Estimates from a network trained on simulations for known or invented materials:

When amorphous Si80B12Al8 oxynitride with 71% N is calculated with ML-r2SCAN+rVV10 (remark: a learned potential made the glass), the Young's modulus (Y) is 199 GPa. We ran ML-r²SCAN on a (301̄)-oriented Ag₂B₂SeO₃ surface (C2) (from the bulk band edges) and found that its E_vac − E_VBM is 5.59 eV. When amorphous In26Ge13Te61 is calculated with ML-r2SCAN+rVV10 (remark: a learned potential made the glass), the mass per unit volume is 5.65 g cm⁻³. When the point defect Geᵢ in GeMoSe₅ (P1) is calculated with ML-r2SCAN+rVV10 with HSE06 band edges (remark: further charges may be stable), the transition level ε(+/0) measured from the VBM is 0.89 eV. When BaPbBr4 (P4/mmm) is calculated with ML-r2SCAN+rVV10, the hole effective mass m_h* is 1.31 m_e. We ran ML-r2SCAN+rVV10 on Ge₂TeSe (R3m) (300 K) and found that its κ_lat without phonon-isotope scattering is 2.71 W m-1 K-1. We ran ML-r²SCAN on CaGa₂O₄ (P2₁) and found that its hole effective mass m_h* is 6.2 m_e. When Zr₂Fe₂BiNi (Pmma) is calculated with ML-r²SCAN, the rigidity modulus is 48.7 GPa. When Sr₃Rh₂TeO₉ (P1̄) is calculated with ML-r2SCAN+U, the hole effective mass m_h* is 4.1 m_e. When a (010)-oriented K₂CaV₂O₈·2H₂O surface (P1̄) (from the bulk band edges) is calculated with ML-r²SCAN, the E_vac − E_VBM is 6.31 eV. When the (013) surface of Sr3Cu4Ge4 (Immm) is calculated with ML-r²SCAN, the surface energy σ is 0.85 J m-2. We ran ML-r2SCAN+rVV10 on a dilute Ge solute in P (Cmce) and found that its E_sol relative to the pure solute element is 0.67 eV. We ran ML-r2SCAN+rVV10 on a film of trigonal HfSe₂(0001) on B1 LuN(100) (remark: this method failed a lab check) and found that its work of separation is 0.63 J m-2. When Au/Ge site exchange in VNi₃Ge₆Au (P31m) (charge: 0) is calculated with ML-r²SCAN, the swap energy ΔE_swap for two nearby atoms is 0.53 eV. When amorphous Si₀.₅₅Ta₀.₄₅O₁.₃₃N₀.₆ is calculated with ML-r²SCAN (remark: a learned potential made the glass), the formation energy per atom is -2.24 eV atom⁻¹. We ran ML-r2SCAN+U on TaMo₃O₁₂(NO₂) (C2) and found that its E_f is -1.83 eV atom⁻¹. When a (211)-oriented BaSr₃Ge₄O₁₂ surface (Im3̄m) is calculated with ML-r2SCAN+rVV10, the surface energy σ is 1.32 J m-2. We ran ML-r²SCAN on an amorphous SiO₂/HfO₂ gate stack with 50% Mo–50% Tm oxide dipole layer (remark: a learned potential made the glass; this method failed a lab check; the HfO2 is largely crystalline) and found that its ΔV_T is -0.130 V. When HgZn2Te2Se (Cmc21) is calculated with ML-r2SCAN+rVV10, the E_f is -0.47 eV atom⁻¹. We ran ML-r²SCAN on Rb₅Pr₄Si₄O₁₆F (I4̄) and found that its high-frequency dielectric constant is 3.13. When amorphous Si₆As₄₆Se₃₇S₁₁ (at.%) is calculated with ML-r2SCAN+D3 (remark: a learned potential made the glass), the formation energy per atom is -0.07 eV atom⁻¹. We ran ML-r2SCAN+U and HSE06 on Ti₃SiO₆ (Cmcm) and found that its ε_s is 12.2. We ran ML-HSE on the point defect Cr_Sc in CuSc₂AsS₂ (R3m) (remark: further charges may be stable) and found that its transition level ε(0/−) measured from the VBM is 0.34 eV. We ran ML-DD-RSH-CAM on Cl on Te's site in SnTe (Pnma) (remark: further charges may be stable) and found that its transition level ε(+/0) measured from the VBM is 0.43 eV.